# Approximate values from a learned model

When La2Pu2WN7 [Pna21] is calculated with ML-HSEsol, the formation energy is -1.27 eV per atom.

We ran ML-hybrid DFT (HSE06) on Be2Si5As4P4RuPb [C2/c] and found that its estimated band gap is 0.89 eV.

When TaVGe4 [Pmn21] is calculated with ML-DFT (r2SCAN), the resistivity at 300 K is 51 μΩ cm.

When Ag(111) bonded to Si2N2O(010) is calculated with ML-r2SCAN+rVV10 with HSE06 band edges, the electron barrier is 4.32 eV.

We ran ML-DFT (r2SCAN) on the (151) surface plane of Ba2Cu2In [Cmmm] and found that its surface energy is 0.53 J/m².

We ran ML-DFT (r2SCAN) on Ca7Ni16PtW8 [R32] and found that its bulk modulus is 133 GPa.

We ran ML-DFT (r2SCAN) on Y2VRu3 [Cmmm] and found that its estimated band gap is 0.00 eV.

When Cu4Ag4Pd3Pt3Au4 [C2/m] is calculated with ML-DFT (r2SCAN), the shear modulus is 44.6 GPa.

We ran ML-r2SCAN+rVV10 on the (001) surface of Na3PaO4 [P2/c] and found that its ionization potential is 4.08 eV.

When Im-3m Mo(100) on P63/mmc Mg(0001) is calculated with ML-r2SCAN+rVV10 (remark: this method failed a lab check), the work of separation is 2.78 J/m².

We ran ML-DFT (r2SCAN) on neutral V_Ca in Ca5Zn2 [C2/c] (Ca-rich growth conditions) and found that its formation energy is 1.20 eV.

When a-Al0.8Sn0.2O0.97N0.42 on GaN is calculated with ML-r2SCAN with hybrid band edges (remark: a learned potential made the glass; this method failed a lab check), the electron barrier is 0.42 eV.

When SnZnPF [P4/nmm] is calculated with ML-DFT (r2SCAN), the mean lattice thermal conductivity with one isotope of each element at 300 K by the Boltzmann equation in r2SCAN is 2.48 W/(m K).

We ran ML-DFT (r2SCAN) on Y2Mg3Pd4 [P-3m1] and found that its shear modulus is 24.5 GPa.

When the (101) surface of Rb2SnO3 [P212121] (from the bulk band edges) is calculated with ML-DFT (r2SCAN), the ionization potential is 4.32 eV.

When a RhTe2/AlSb(110) stack is calculated with ML-DFT (r2SCAN), the interface energy is 0.27 J/m².